According to ML-r²SCAN, HgAl4As4Te in R3m, No. 160 has a highest transverse thin-film piezoelectric coefficient e_31,f of 0.145 C m⁻². According to ML-r²SCAN, BaPd2Si in Pmmn, No. 59 has an ε″ (interband, 5 eV) of 5.35. According to ML-r²SCAN+rVV10 with HSE06 band edges, a CaAg(010) [Cmcm]/PdF4(010) [Fdd2] Schottky contact (remark: this method failed a lab check) has a Schottky barrier height for holes of 2.38 eV. According to ML-r²SCAN + spin-orbit coupling, HfZn3Se2S3 in P4_2/m, No. 84 has a conduction-band spin splitting Δ_c of 0.0 meV. According to ML-r²SCAN, ScMnCu4Al2 in P4/mmm, No. 123 has a v_F,rms of 6.42 ×10⁵ m/s. At the ML-r²SCAN level, La2PtGe in Amm2, No. 38 shows a hyperbolic window width of 0.000 eV. According to ML-r²SCAN, Sc2Mn3Ru in C2/m, No. 12 has a reflectance dip wavelength of 469 nm. At the ML-r²SCAN level, VZn in Fd-3m, No. 227 shows a magnetic energy difference ΔE = E_other − E_FM (lowest-energy other order) of -116 meV per magnetic atom. According to ML-r²SCAN+rVV10 with HSE06 band edges, In on Zn's site in Ca3ZnTe4 in I-42m (in the growth that favours it most) (remark: further charges may be stable) has a formation energy at the VBM for charge state 0 of 0.83 eV. According to ML-r²SCAN, HfGa2Si in P4/mmm, No. 123 has a hyperbolic window width of 0.000 eV. According to ML-HSE, a N_{S} center in Li2InIrS4 in R-3m, No. 166 (remark: further charges may be stable) has an E_c − ε(−/0) of 1.77 eV. According to ML-r²SCAN, YSbP6Rh5 in P-62m, No. 189 has a negative ratio of transverse to axial strain of 0.324.